According to ML-r2SCAN+rVV10 with HSE06 band edges, ML PdS2 in contact with Y (0001) (remark: this method failed a lab check) has an electron barrier of 1.2 eV. At the ML-r2SCAN+rVV10 with HSE06 band edges level, ML BiOCl in contact with TaN (100) (remark: this method failed a lab check) shows an electron barrier of -0.6 eV. At the ML-r2SCAN+rVV10 with HSE06 band edges level, monolayer GeS on PdBi2 (remark: this method failed a lab check) shows an electron barrier of 0.8 eV. According to ML-r2SCAN+rVV10 with HSE06 band edges, monolayer SnSe on RuAl(110) (remark: this method failed a lab check) has an electron barrier of 0.7 eV.